{"compound": "Ca2InS3", "space_group": "P-3m1", "method": "ML-r2SCAN+rVV10", "plasma frequency [eV]": 2.10}
{"compound": "Al", "space_group": "Fm-3m", "system": "Sn at infinite dilution", "method": "ML-r2SCAN", "heat of solution from its element [eV]": 1.14}
{"compound": "LiYMgMoO6", "space_group": "P21", "method": "ML-r2SCAN+rVV10", "formation energy [eV/atom]": -2.90}
{"compound": "Dy2Hg3Sn3", "space_group": "Pmmm", "method": "ML-r2SCAN", "formation energy [eV/atom]": -0.45}
{"compound": "yttrium dicarbide deposited on aluminum phosphide (001)", "method": "ML-r2SCAN", "interface energy [J/m²]": -0.01}
{"compound": "Mg in Ti at 550 K", "method": "ML-r2SCAN", "free energy of segregation to grain boundaries [eV]": -0.17}
{"compound": "a-Si0.43In0.38Hf0.19O1.81", "method": "ML-r2SCAN+rVV10", "remark": "a learned potential made the glass", "density [g/cm³]": 5.35}
{"compound": "amorphous SiO2/HfO2 with an oxide layer of 75% Dy and 25% U", "method": "ML-r2SCAN", "remark": "a learned potential made the glass; this method failed a lab check; the HfO2 is largely crystalline", "threshold shift [V]": -0.263}